Surrogate-model predictions for materials that may not exist:

Crystal  Symmetry  System  Functional  Remark  Result
Cu2MnSnS4  I-42m  -  ML-r²SCAN+rVV10  -  vibrational Helmholtz free energy at 100 K 31.8 meV atom⁻¹
Na2SiRuC3  P-1  -  ML-HSE06  -  electronic contribution to the polarizability 15.1 Å³ per formula unit
orthorhombic BaSrMg₂O₄  Amm2  -  ML-r²SCAN  -  maximum phonon gap 7 cm⁻¹
tetragonal ordered Ba₀.₅Ca₀.₅O  I4₁/amd  vacancy on the Ca sublattice (V_Ca), in the growth that favours it most  ML-r²SCAN with HSE06 band edges  further charges may be stable  energy of formation for net charge -1 with the electron chemical potential at the VBM 3.26 eV
tetragonal ErNi₁₀Si₂  P4/nmm  -  ML-r²SCAN  -  reflectance at 650 nm 62.4 %
triclinic Y₁₂Cu₄Te₁₅Se₅  P1  -  ML-HSE06  -  estimated smallest valence-to-conduction band separation at the same k-point 1.31 eV
NpRu3Rh  Pm-3m  -  ML-r²SCAN  -  θD 357 K
Be3AlN3  P63/m  at 300 K  ML-r²SCAN  -  90% thermal conductivity accumulation frequency 402 cm⁻¹
Sc6P2Cr  Immm  -  ML-r²SCAN  -  lowest volume plasmon energy Ep 15.6 eV
orthorhombic Mn₆AlIn₂Rh  Fmmm  -  ML-r²SCAN  -  optical dielectric constant (imaginary part, 633 nm) 19.6
tetragonal Y₂SiS  I4₁/amd  -  ML-r²SCAN+rVV10  -  density of states at the Fermi level 0.142 per eV per atom
P213 CoSi(111) on P63/mmc AuSn(10-10)  -  -  ML-r²SCAN+rVV10  -  minimum interfacial distance 2.44 angstrom